ML-r²SCAN with HSE06 band edges predicts that VIr on CdS(0001) (remark: this method failed a lab check) has an n-type barrier height of 0.00 eV. ML-r²SCAN+rVV10 gives the Nb<sub>3</sub>Mo<sub>3</sub>CuZn(3-2-12) surface [R3, No. 146] a surface energy of 2.82 J/m^2. an ML model of a dielectric-dependent hybrid with spin–orbit coupling predicts that β-Al0.5In0.25Ga1.25O3/β-AlIn0.5Ga0.5O3 on β-Ga2O3(010) (remark: this method failed a lab check) has a conduction band discontinuity ΔE<sub>c</sub> (positive if higher in β-AlIn<sub>0.5</sub>Ga<sub>0.5</sub>O<sub>3</sub>) of -0.19 eV. ML-r2SCAN predicts that the Ca<sub>6</sub>Cu<sub>2</sub>Sn<sub>7</sub>(100) surface [C2/m, No. 12] has a surface energy of 0.68 J/m^2. ML-r2SCAN gives the (110) surface of Mg2Ir5GeB2 [P4/mbm] a ΔE<sub>ads</sub>(H<sub>2</sub>O) at the r²SCAN level of -0.75 eV. ML-r²SCAN+rVV10 with HSE06 band edges gives the ZnTe(100)/KErTe<sub>2</sub>(10-14) heterojunction (remark: 4f levels left out) a valence band discontinuity ΔE<sub>v</sub> (positive if higher in ZnTe) of 0.30 eV. ML-HSE06 with spin–orbit coupling gives the junction between In<sub>x</sub>Ga<sub>1−x</sub>As (x = 0.75) and GaSb on a (001) InP substrate (remark: this method failed a lab check) a valence band discontinuity ΔE<sub>v</sub> (positive if higher in In<sub>0.75</sub>Ga<sub>0.25</sub>As) of -0.77 eV. ML-r²SCAN+rVV10 gives the (150) surface of Zr2ZnCdTe12Pd2 [Cmmm] a surface energy of 0.34 J/m^2. ML-HSE06 predicts that MnBe2SrH8 [P-3m1] has a predicted band gap E<sub>g</sub> of 2.46 eV. ML-r²SCAN+rVV10 with HSE06 band edges predicts that the ZnSb<sub>2</sub>O<sub>6</sub>(101)/CaO<sub>2</sub>H<sub>2</sub>(0001) heterojunction has a valence band discontinuity ΔE<sub>v</sub> (positive if higher in ZnSb<sub>2</sub>O<sub>6</sub>) of -1.12 eV. ML-r2SCAN predicts that the a-SiO<sub>2</sub>/a-HfO<sub>2</sub> interface with Dy–Sr oxide interlayer (cation ratio 75:25) (remark: a learned potential made the glass; this method failed a lab check; the HfO2 is largely crystalline) has a V<sub>th</sub> shift of -0.622 V. ML-HSE06 with spin–orbit coupling predicts that the junction between CdS<sub>0.375</sub>Se<sub>0.5625</sub>Te<sub>0.0625</sub> and In<sub>0.1875</sub>Ga<sub>0.8125</sub>As<sub>0.1875</sub>Sb<sub>0.8125</sub> on a (110) GaP substrate (remark: this method failed a lab check) has a valence band discontinuity ΔE<sub>v</sub> (positive if higher in CdS<sub>0.375</sub>Se<sub>0.5625</sub>Te<sub>0.0625</sub>) of -1.63 eV. an ML model of a dielectric-dependent hybrid with spin–orbit coupling predicts that the junction between Ca<sub>x</sub>Pb<sub>1−x</sub>TiO<sub>3</sub> (x = 0.5) and SrSn<sub>x</sub>Ti<sub>1−x</sub>O<sub>3</sub> (x = 0.5) on a (001) AgNbO<sub>3</sub> substrate (remark: this method failed a lab check) has a valence band discontinuity ΔE<sub>v</sub> (positive if higher in Ca<sub>0.5</sub>Pb<sub>0.5</sub>TiO<sub>3</sub>) of 1.63 eV. ML-HSE06 gives the Vac<sub>Se</sub> defect in Bi<sub>6</sub>TeSe<sub>6</sub>S<sub>2</sub> [P6<sub>3</sub>, No. 173] (remark: further charges may be stable) a (0/1-) acceptor level above the valence band of 1.23 eV. ML-r2SCAN predicts that Ta<sub>5</sub>Nb<sub>4</sub>V [P4/mmm, No. 123] has a compression modulus of 180 GPa. ML-r2SCAN predicts that Ga2Zn3Ru3 [P4mm] has a predicted band gap E<sub>g</sub> of 0.00 eV.